# A fitted model's guesses for materials that may not exist

## amorphous iron-zirconium-boron (52 at.% Fe, 28 at.% Zr and 20 at.% B)
ML-r2SCAN results
remark: a learned potential made the glass
formation energy per atom (E_form): -0.06 eV/atom

## non-crystalline Si-Zr-Sr-Al-O (cation ratio Si:Zr:Sr:Al = 36:23:22:19)
ML-r²SCAN+rVV10 results
remark: a learned potential made the glass
formation energy per atom (E_form): -3.28 eV/atom

## non-crystalline silicon-selenium-sulfur (28 at.% Si, 27 at.% Se and 45 at.% S)
ML-r²SCAN+rVV10 results
remark: a learned potential made the glass
formation energy per atom (E_form): -0.47 eV/atom

## amorphous Hf52Si32Ti13La3 oxide
ML-r²SCAN+rVV10 results
remark: a learned potential made the glass
formation energy per atom (E_form): -3.41 eV/atom